Estimates, from a fitted model

For each compound: ML-estimated fundamental band gap [eV]; ML-estimated room-temperature thermal conductivity [W/(m K)]; ML-estimated rigidity modulus [GPa]
La2MnMgO6 2.30, 3.44, 80
InCl3 5.10, 1.69, 7.8
Tl2ZnGeS1.58Te2.42 1.08, 0.456, 12
Rb2Ca3(P2O7)2 7.00, 1.56, 27
OBi0.85B0.15 1.80, 1.58, 27
Ge3AsP1.95Sb0.05 0.92, 7.5, 30
Al2Na3As3S12 2.49, 1.49, 11
Pb0.9In0.1S 0.92, 0.80, 23
Sr0.5Eu0.5S 2.03, 2.82, 34
GdBi2Te4Cl 0.53, 0.74, 18
Ba2Zr0.8Hf0.2O4 (I4/mmm) 4.42, 1.93, 60
K2Cd0.83Hg5.17S7 1.75, 0.59, 14
KCa1.95Nb3Ni0.05O10 3.32, 1.87, 55
Tb5O10Se2Br3 4.09, 1.80, 32
LaPt2Br7Pd 1.78, 0.77, 9
CrO6Pr2 (C2/c) 2.11, 2.65, 38